Surrogate-model predictions for known or invented materials.

When Sc3Mg2Ca2 (No. 12) is calculated with ML-r²SCAN, the reflectivity (650 nm) is 61.3 %. We ran ML-r²SCAN on Sn16CuAl3Sr4 (No. 162) and found that its reflectivity (650 nm) is 67.0 %. When SrCu2ZnGa2 (P-3m1) is calculated with ML-r²SCAN, the reflectivity (650 nm) is 61.1 %. When LaTeRh10 (No. 191) is calculated with ML-r²SCAN, the reflectivity (650 nm) is 69.4 %. We ran ML-r²SCAN on La2Rh2Pb (P4/mbm) and found that its reflectivity (650 nm) is 56.9 %. We ran ML-r²SCAN on Ca5La5Al2Au8 (Cm) and found that its reflectivity (650 nm) is 61.5 %. We ran ML-r²SCAN on LaRuRhB2 (F222) and found that its reflectivity (650 nm) is 46.8 %. When Cu2Pd6Mg (No. 12) is calculated with ML-r²SCAN, the reflectivity (650 nm) is 65.9 %. We ran ML-r²SCAN on Pb9RhNi2Cr15 (No. 156) and found that its reflectivity (650 nm) is 52.0 %. When Mn2Pd4Sr (No. 139) is calculated with ML-r²SCAN, the reflectivity (650 nm) is 53.2 %. We ran ML-r²SCAN on Rh2Pd5NiIn2Y4 (No. 10) and found that its reflectivity (650 nm) is 55.3 %. We ran ML-r²SCAN on Ti3P2Te (No. 194) and found that its reflectivity (650 nm) is 49.8 %.